# Properties predicted by machine learning for known or invented materials (not calculations)

ML-r2SCAN+U run on Fr2LiTiF6 (Immm) finished: hole mass parallel to the c-axis = 22.5 m_e